Predictions of a model fitted to DFT for known or invented materials (not calculations):

According to ML-HSE06, CrTe3O8 in Ia-3, #206 has an estimated energy gap of 3.7 eV. At the ML-r2SCAN with HSE06 band edges level, an Ag3Sb contact to 6H-SiC(0001) (remark: this method failed a lab check) shows an Ec − EF at the interface of 1.1 eV. According to ML-r²SCAN, BaMn6Fe7Cu2 in Imma, #74 has a ρ(300 K) of 65 μΩ·cm. At the ML model of a dielectric-dependent hybrid with spin–orbit coupling level, BaxPb1−xTiO3 (x = 0.5)/NaSbO3 (substrate: KTaO3(001)) (remark: this method failed a lab check) shows a VBM of Ba0.5Pb0.5TiO3 relative to NaSbO3 of 1.5 eV. According to ML-r²SCAN, the amorphous SiO2/HfO2 interface modified by an oxide layer of 75 at.% Na and 25 at.% La on a cation basis (remark: a learned potential made the glass; this method failed a lab check; the HfO2 is largely crystalline) has a Vt shift of -1.41 V. At the ML-r2SCAN+U level, SrYO(BO3) in Pnma shows a shear modulus of 45 GPa. At the ML-r2SCAN with HSE06 band edges level, NbRh on 3C-SiC(001) (remark: this method failed a lab check) shows an Ec − EF at the interface of 0.6 eV. According to ML-r²SCAN, Y5Au4In in P4/mmm, #123 has a plasma energy of 4.4 eV. According to an ML model of the study of adsorption in HSE06 (starting from r2SCAN's structures), the (1 1 0) surface of Sm3GaO6 in Cmc2_1, #36 has a F adsorption energy (HSE06) of 0.8 eV. According to ML-r²SCAN, a dilute Hf dopant in V in P6_3/mmc, #194 has an enthalpy of solution from the pure element of 0.7 eV. At the ML-r2SCAN with HSE06 band edges level, ErH2 on Si(001) (remark: this method failed a lab check; 4f levels left out) shows an Ec − EF at the interface of 0.1 eV. At the ML-r²SCAN level, ZnGa6Al in Amm2 shows a B0 of 65 GPa. According to ML-r²SCAN, Sr8Ca7Ge9O33 in Cc, #9 has a CBM effective mass of 0.5 mₑ. At the ML-r²SCAN level, As3OsO7 in P4/mbm, #127 shows an estimated energy gap of 0.3 eV. At the ML-HSE06 level, interstitial F in CaGeF6 in R-3m (remark: further charges may be stable) shows a (0/-) charge transition level above the VBM of 2.8 eV. According to ML-r²SCAN, C13H8N3O7Re in P-1, #2 has an electronic contribution to the dielectric constant of 3.2.